Ge/Si0.71875Ge0.28125 on Si0.75Sn0.25(110) | ML-HSE06 + SOC (remark: this method failed a lab check) | conduction band step from Ge to Si0.71875Ge0.28125: -0.19 eV
interface of AlGaSb (68.75% Al) with In0.5Al0.5As0.8125Sb0.1875, pseudomorphic on In0.75Al0.25As(001) | ML-HSE06 + SOC (remark: this method failed a lab check) | conduction band step from Al0.6875Ga0.3125Sb to In0.5Al0.5As0.8125Sb0.1875: -0.57 eV
interface of GaAsSb (18.75% Sb) with In0.125Al0.75Ga0.125Sb, pseudomorphic on InP(110) | ML-HSE06 + SOC (remark: this method failed a lab check) | conduction band step from GaAs0.8125Sb0.1875 to In0.125Al0.75Ga0.125Sb: 0.57 eV
interface of InGaSb (31.25% In) with InSb, pseudomorphic on InAs(110) | ML-HSE06 + SOC (remark: this method failed a lab check) | conduction band step from In0.3125Ga0.6875Sb to InSb: -0.13 eV